Estimates for ideal, clean interfaces

## cubic LaMg(111)/cubic Rb$_2$S(111)
surrogate r2SCAN+rVV10 results
remark: this method failed a lab check: work of separation
W$_{sep}$: 0.82 J m⁻²

## cubic Na$_2$S(111)/rhombohedral KNdTe$_2$(0001)
surrogate r2SCAN+rVV10 results
W$_{sep}$: 0.45 J m⁻²

## hexagonal LaCu$_2$(10$\bar{1}$0)/CsCl-type TiRe(110)
surrogate r2SCAN+rVV10 results
W$_{sep}$: 3.69 J m⁻²

## Fm-3m PtSn2(111) on R-3c Al2O3(0001)
surrogate r2SCAN+rVV10 results
remark: this method failed a lab check: work of separation
W$_{sep}$: 1.29 J m⁻²

## cubic ScPt$_3$(100)/CaF2-type NiSi$_2$(111)
surrogate r2SCAN+rVV10 results
W$_{sep}$: 3.93 J m⁻²

## NaCl-type NdSb(100)/cubic ZnTe(100)
surrogate r2SCAN+rVV10 results
remark: this method failed a lab check: work of separation
W$_{sep}$: 0.92 J m⁻²

## P-3m1 NiTe2(0001) on P4mm BaTiO3(100)
surrogate r2SCAN+rVV10 results
remark: this method failed a lab check: work of separation
W$_{sep}$: 0.46 J m⁻²

## B35 CoSn(0001)/ε-Ni$_3$N(0001)
surrogate r2SCAN+rVV10 results
W$_{sep}$: 4.45 J m⁻²